Values estimated by a neural network for materials that may not exist (not first-principles results)

[ML-r²SCAN] tetragonal Pt6AuZn in P4/mmm, no. 123: interband imaginary permittivity ε″ at 5 eV = 5.10
[ML-r²SCAN+rVV10] monoclinic C15H16Zn4 in P21, no. 4: volume per atom = 9.69 Å^3/atom